For the model, Na₂S₃Sn gets an ML-estimated linear thermal expansivity of 26.7 10⁻⁶ K⁻¹.

For the model, CGe₂Se gets an ML-estimated linear thermal expansivity of 13.3 10⁻⁶ K⁻¹.

For the model, Sr3Sb2 gets an ML-estimated linear thermal expansivity of 24.8 10⁻⁶ K⁻¹.